A fitted model's guesses for possibly hypothetical materials (not calculations):

Within ML-HSE06 hybrid DFT, non-crystalline As0.33Te0.67 (remark: a learned potential made the glass) is found to have a predicted energy gap excluding band tails of 1.3 eV.
Within ML-HSE06 hybrid DFT, LaCuPI in R-3m is found to have a predicted energy gap of 1.4 eV.
In and Sc on each other's sites in ScIn2Re2GeO10 in #2 (charge: 0) was studied in ML-r2SCAN meta-GGA, where its swap energy ΔE_swap for two nearby atoms equals 0.8 eV.
Within ML-HSE06 + spin-orbit coupling, an InGaP (In fraction 0.5)/In0.3125Ga0.6875As0.25P0.75 heterostructure (substrate: GaAs(001)) (remark: this method failed a lab check) is found to have a conduction band offset ΔEc (positive if lower in In0.5Ga0.5P) of 0.0 eV.
an In0.8125Ga0.1875As0.4375P0.5625/In0.4375Al0.5625As0.3125P0.1875Sb0.5 heterostructure (substrate: InP(110)) was studied in ML-HSE06 + spin-orbit coupling (remark: this method failed a lab check), where its valence band offset ΔEv (positive if lower in In0.4375Al0.5625As0.3125P0.1875Sb0.5) equals -0.5 eV.
Ti0.5Si0.5O1.27Nb0.32 deposited on MoSe2 monolayer was studied in ML-r2SCAN with hybrid band edges (remark: a learned potential made the glass; this method failed a lab check), where its conduction band offset ΔEc (positive if lower in MoSe2) equals 0.9 eV.
a (010)-oriented Ni2BiInSe5 surface in #36 (from the bulk band edges) was studied in ML-HSE06 hybrid DFT, where its valence band maximum below the vacuum level equals 6.0 eV.
VNi2Pd in I222 was studied in ML-r2SCAN meta-GGA, where its formation energy equals -0.2 eV/atom.